# Learned estimates of DFT results for real and hypothetical materials (not first-principles results)

Within ML-r2SCAN meta-GGA, Ti9Th2GeO24 [P2/m, monoclinic] is found to have a density of states effective mass for electrons of 5.0 m_0.
Within ML-r2SCAN+rVV10 with HSE06 band edges, Ti2InN(0001) [P63/mmc]/ScAlN2(100) [Pmc21] [wurtzite (11-20)] (remark: this method failed a lab check) is found to have a p-type barrier height of 2.89 eV.
Within ML-r2SCAN meta-GGA, Sr3ZnAu2 [P-4m2, tetragonal] is found to have an opaque-surface solar absorptance α_sol of 33.8 %.
Within ML-r2SCAN meta-GGA, Pd2Y3Ge7 [Cmmm, orthorhombic] is found to have an interband contribution to ε2 at 1.5 eV of 31.6.
NbTi2O5N [P21/c, monoclinic] was studied in ML-r2SCAN meta-GGA, where its conduction-band effective mass along c equals 1.49 m_0.
Within ML-r2SCAN meta-GGA, Ga2InSc5 [I4/mmm, tetragonal] is found to have a vl of 5.31 km s⁻¹.
Within ML-r2SCAN+rVV10 with HSE06 band edges, Pnma ThSe2(100) on F-43m CuI(110) is found to have a CBM of the film relative to the substrate of -2.03 eV.
NaH3Se [Pmc21, orthorhombic] was studied in ML-r2SCAN meta-GGA, where its r2SCAN band gap without spin-orbit coupling equals 3.64 eV.